Values estimated by a neural network for real and hypothetical materials (not first-principles results):

When Ti vacancy in Bi2Ti2O5S2 in I4/mmm (in the growth that favours it most) is calculated with ML-r2SCAN with HSE06 band edges (remark: further charges may be stable), the formation energy with Fermi level in mid gap is 2.76 eV.

We ran ML-r²SCAN on Y3Al8Zn4Si6Ir3 in #8 and found that its predicted band gap is 0.00 eV.